Surrogate-model predictions (not simulated directly):

Q: What does ML-r2SCAN+rVV10 give for amorphous Si54Al46 oxynitride with 20% N (remark: a learned potential made the glass)?
A: The ρ is 2.78 g cm⁻³.

Task: estimate the ML-r2SCAN+rVV10 result for amorphous Ni73Ca27 oxynitride with 18% N (remark: a learned potential made the glass).
Answer: ρ 4.78 g cm⁻³